Surrogate-model predictions

crystal & method & remark & work of separation W$_{sep}$ [J/m2] \\
\hline
film of Ti$_{2}$N (210) on CaCrO$_{4}$ (101) & ML-r²SCAN+rVV10 & this method failed a lab check: work of separation & 3.5 \\
film of SrNbO$_{3}$ (010) on Si$_{3}$Ge (112) [diamond structure (110)] & ML-r²SCAN+rVV10 & this method failed a lab check: work of separation & 1.8 \\
interface between Nb (110) and TaN (001) (rock salt structure) & ML-r²SCAN+rVV10 & this method has passed no lab check, and failed one on pairs that react & 3.3 \\
film of Co$_{2}$Si (001) on TaB$_{2}$ (10-11) & ML-r²SCAN+rVV10 & - & 3.8 \\
film of In (110) on NiSb$_{2}$ (110) & ML-r²SCAN+rVV10 & - & 1.7 \\
P21/m PbTi3O7(100) on P6222 CrSi2(10-10) & ML-r²SCAN+rVV10 & - & 1.6 \\
film of Ti$_{2}$C (111) on Ti$_{3}$AlN (111) & ML-r²SCAN+rVV10 & - & 5.8 \\
film of Ti$_{3}$InN (111) on B$_{13}$C$_{2}$ (01-12) & ML-r²SCAN+rVV10 & - & 4.9 \\
film of AgYTe$_{2}$ (100) on CaCrO$_{4}$ (101) & ML-r²SCAN+rVV10 & - & 0.5 \\
film of Mo$_{2}$C (101) on AlB2-type YSi$_{2}$ (10-10) & ML-r²SCAN+rVV10 & - & 3.4 \\
film of AuI (001) on Ca$_{4}$Al$_{6}$O$_{13}$ (100) & ML-r²SCAN+rVV10 & - & 0.3 \\
film of BaO$_{2}$H$_{2}$ (001) on Rb$_{2}$Se$_{3}$ (110) & ML-r²SCAN+rVV10 & - & 0.7 \\
film of Sr$_{4}$As$_{2}$O (001) on GaGeTe (0001) & ML-r²SCAN+rVV10 & - & 0.4 \\
film of Rh$_{2}$S$_{3}$ (100) on KZnF$_{3}$ (110) & ML-r²SCAN+rVV10 & - & 0.6 \\
film of SrSnO$_{3}$ (010) on Si$_{3}$Ge (112) [diamond structure (110)] & ML-r²SCAN+rVV10 & - & 2 \\
film of LuRh$_{2}$ (110) on DyH$_{2}$ (110) & ML-r²SCAN+rVV10 & - & 2.7 \\